Learned estimates of DFT results for known or invented materials (not simulated directly):

## KCaMn2(HPO4)2(PO4) (C2/c)
ML-r2SCAN+U and HSE06 results
αel: 20.5 Å³ per formula unit